| Compound | Symmetry | Theory | Remark | Predicted band gap [eV] |
|---|---|---|---|---|
| LaGa<sub>4</sub>In | #216 | ML-r²SCAN | - | 0.0 |
| V<sub>9</sub>SnSb<sub>4</sub>Te<sub>7</sub>S<sub>11</sub> | #1 | ML-r2SCAN+D4 | - | 0.0 |
| monoclinic SmAl4InMo2O12 | Cm | ML-r2SCAN+U | 4f levels left out | 2.9 |
| Ta<sub>4</sub>O | #129 | ML-r²SCAN | - | 0.0 |
| Sc5Al2Sb | I4/mcm | ML-r²SCAN | - | 0.0 |
| orthorhombic niobium aluminum bismuth antimonide (Nb3AlBi2Sb3) | #59 | ML-r²SCAN | - | 0.0 |
| triclinic Fr5KBiI6Br3 | P-1 | ML-r2SCAN+rVV10 | - | 3.2 |
| Ti2Ir5AlB2 | P4/mbm | ML-r²SCAN | - | 0.0 |
| BaNiZn3O8 | R-3m | ML-r²SCAN | - | 0.7 |
| Ba<sub>6</sub>BPd | #163 | ML-r²SCAN | - | 0.0 |
| Gd<sub>6</sub>Ag<sub>5</sub>In | #65 | ML-r²SCAN | - | 0.0 |
| TaAg<sub>2</sub> | #68 | ML-r2SCAN+rVV10 | - | 0.0 |